Surrogate-model predictions (not first-principles results).

With ML-r2SCAN with spin–orbit coupling, we obtain for GaPO4·H2O (C2/c) a conduction spin splitting of 0.0 meV.
With ML-r2SCAN, we obtain for Hf2FeCo (P4/mmm) a unscreened plasma energy of free electrons of 4.79 eV.